Values estimated by a neural network.

With ML-DFT-r2SCAN, we obtain for a neutral Sb vacancy in YPd2Sb2 [P3m1] (Sb-rich) an energy of formation of 1.67 eV. With ML-DFT-r2SCAN, we obtain for the neutral V_Au defect in Mn4CoAu [P42/mmc] (under gold-rich conditions) an energy of formation of 2.15 eV. With ML-DFT-r2SCAN, we obtain for the neutral V_O defect in In2MoO3 [P21/c] (under oxygen-rich conditions) an energy of formation of 4.21 eV. With ML-r2SCAN+rVV10, we obtain for the neutral V_N defect in C12H8CdN8S2 [P-1] (under nitrogen-rich conditions) an energy of formation of 2.10 eV.